ML-r2SCAN shifted to the HSE06 gap gives RbLiZrO3 (space group R3) a direct absorption onset at α = 10 μm⁻¹ of 6.33 eV.
ML-r2SCAN meta-GGA gives Ca3Al2Ge3O12 (space group I41/acd) a summed IR intensity ΣI_IR of 14018 km/mol.
ML-r2SCAN+rVV10 shifted to the HSE06 gap gives KGaSnSe4 (space group I-4) a direct absorption onset at α = 10 μm⁻¹ of 3.13 eV.
ML-r2SCAN meta-GGA gives Mg2AuFe5B2 (space group P4/mbm) an absolute DOS spin polarization at E_F of 33.3 %.